Surrogate-model predictions

crystal	system	functional	result
corundum (Al2O3)	nearest-neighbor pair of an extra, interstitial C atom and I at an O site	estimated HSE06	neutral complex dissociation energy 3.63 eV
polar orthorhombic HfO2	Mo in place of one Hf atom next to substitutional Y on the Hf sublattice	ML-predicted HSE06	binding energy at E_F = the host's own trapped hole's level 0.02 eV
4H-SiC	B_Si-Ge_C pair	ML-HSE06	pair binding energy at total charge 0 1.86 eV